Estimated by a model fitted to DFT

bixbyite In2O3, extra Li atom between lattice sites paired with the Cu_i defect at nearest-neighbour distance by estimated HSE06 (remark: shallow levels aren't counted) -> location of ε(+3/+2) above the valence band edge 1.05 eV
monoclinic Ga2O3, one Na atom in place of a host Ga atom immediately neighbouring N occupying one O site by ML-predicted HSE06 (remark: shallow levels aren't counted) -> E(-2/-3) − E_VBM 3.62 eV
rutile GeO2, 1NN complex of Ga occupying one Ge site with an extra F atom between lattice sites by ML-predicted HSE06 (remark: shallow levels aren't counted) -> ε(+1/0) above the valence band maximum 0.08 eV
wurtzite GaN [P63mc], C_i interstitial beside substitutional La on the Ga sublattice by surrogate HSE06 (remark: shallow levels aren't counted) -> (0/-1) level measured from the valence band maximum 2.88 eV
3C-GaP, C substituting for P in the first coordination shell of Be on the Ga sublattice by ML-predicted HSE06 (remark: shallow levels aren't counted) -> 0/-1 thermodynamic level (from VBM) 0.04 eV
fluorite CeO2, vacancy of O next to interstitial Ni by ML-predicted HSE06 (remark: shallow levels aren't counted) -> transition level above valence band (+1/0) 2.83 eV
wurtzite ZnO, Lu_Zn-Nb_Zn pair by surrogate HSE06 (remark: shallow levels aren't counted) -> transition level above valence band (+3/+2) 1.51 eV
orthorhombic Si2N2O, first-neighbour pair formed by substitutional Zr on the Si site and the Ti_Si substitutional defect by ML-HSE06 (remark: shallow levels aren't counted) -> transition level for -1/-2 relative to the VBM 5.76 eV
C [Fd-3m], vacancy on the C site beside substitutional Ti on the C sublattice by estimated HSE06 (remark: shallow levels aren't counted) -> transition level above valence band (+1/0) 0.32 eV
α-Al2O3, substitutional Ca on the Al site and the Fe-on-Al substitution on neighbouring sites by estimated HSE06 (remark: shallow levels aren't counted) -> +2/+1 thermodynamic level (from VBM) 0.24 eV
4H-SiC, La on Si's site next to Se on Si's site by estimated HSE06 (remark: shallow levels aren't counted) -> +2/+1 level relative to the VBM 0.34 eV
monoclinic HfO2, complex of an extra, interstitial H atom and a Ni interstitial by surrogate HSE06 (remark: shallow levels aren't counted) -> transition level above valence band (-2/-3) 5.68 eV
bulk 2H-WS2, Se at a site normally held by S directly beside substitutional Re on the W site by estimated HSE06 (remark: shallow levels aren't counted) -> location of ε(0/-1) above the valence band edge 1.5 eV
HfZrO4 [Pc], complex of a Re atom occupying a Zr site and a Cr_i interstitial, an ordered alloy by ML-predicted HSE06 (remark: shallow levels aren't counted) -> position of the -1/-2 level above the VBM 4.84 eV
zircon, ZrSiO4, Ti_Si substitutional defect as a nearest neighbour of Sc on the Si sublattice by ML-HSE06 (remark: shallow levels aren't counted) -> ε(+1/0) above the valence band maximum 0.41 eV
2H-tungsten diselenide, vanadium interstitial defect adjacent to a substitutional strontium impurity at the tungsten site by ML-estimated HSE06 (remark: shallow levels aren't counted) -> (1+/0) charge transition level above the VBM 0.29 eV
wurtzite AlN, nearest-neighbor pair of Te replacing a N atom and Li on the Al site by surrogate HSE06 (remark: shallow levels aren't counted) -> (+4/+3) level measured from the valence band maximum 0.49 eV
molybdenite (MoS2) [P63/mmc], B_Mo substitution next to a Ga_Mo substitution by surrogate HSE06 (remark: shallow levels aren't counted) -> location of ε(-1/-2) above the valence band edge 0.5 eV
monoclinic ZrO2 [P21/c], rhenium substituting for zirconium paired with zinc at a zirconium site by ML-estimated HSE06 (remark: shallow levels aren't counted) -> ε(0/-1) above the valence band maximum 3.24 eV
diamond-cubic Ge [Fd-3m], As substituting for Ge next to a Ge interstitial by surrogate HSE06 (remark: shallow levels aren't counted) -> transition level above valence band (+1/0) 0.62 eV
β-Si3N4, complex of the Mg_Si substitutional defect and C at a site normally held by N at nearest-neighbour separation by ML-predicted HSE06 (remark: shallow levels aren't counted) -> ε(+1/0) − E_V 1.23 eV
zinc-blende CdTe [F-43m], As_Te-K_Cd pair by ML-estimated HSE06 (remark: shallow levels aren't counted) -> transition level above valence band (-1/-2) 0.73 eV
c-BN, B vacancy in the first coordination shell of Na at a site normally held by B by surrogate HSE06 (remark: shallow levels aren't counted) -> thermodynamic charge transition level (-1/-2) from the valence band 2.47 eV
alpha-quartz SiO2 [P3221], first-neighbour pair formed by Ga occupying one O site and As on the Si sublattice by estimated HSE06 (remark: shallow levels aren't counted) -> ε(-1/-2) − E_V 6.33 eV
rhombohedral LaAlO3 [R-3c], nearest-neighbor pair of tungsten replacing a lanthanum atom and molybdenum replacing an aluminum atom by ML-predicted HSE06 (remark: shallow levels aren't counted) -> transition level for -1/-2 relative to the VBM 4.81 eV
hafnon, HfSiO4, Sr at a site normally held by Si as a nearest neighbour of one La atom in place of a host Hf atom by surrogate HSE06 (remark: shallow levels aren't counted) -> 0/-1 level relative to the VBM 1.22 eV
zinc-blende GaSb [F-43m], O on Sb's site next to Ti on Ga's site by ML-HSE06 (remark: shallow levels aren't counted) -> ε(+2/0) referenced to the valence band edge 0.06 eV
rutile SnO2, Y on Sn's site next to Zn on Sn's site by ML-estimated HSE06 (remark: shallow levels aren't counted) -> energy of the -1/-2 transition above the valence band top 1.61 eV
zinc-blende InP, Sn_In substitution beside C substituting for In by estimated HSE06 (remark: shallow levels aren't counted) -> transition level for +2/0 relative to the VBM 0.99 eV
zinc-blende SiGe [F-43m], extra, interstitial lithium atom beside a fluorine interstitial, an ordered alloy by estimated HSE06 (remark: shallow levels aren't counted) -> transition level above valence band (+2/0) 0.06 eV
zinc-blende GaAs [F-43m], F_As-Se_As complex by estimated HSE06 (remark: shallow levels aren't counted) -> thermodynamic charge transition level (+1/-1) from the valence band 1.03 eV
InGaZnO4 [P2/m], Mg_Ga-Na_Ga pair, an ordered alloy by ML-estimated HSE06 (remark: shallow levels aren't counted) -> energy of the 0/-1 transition above the valence band top 0.79 eV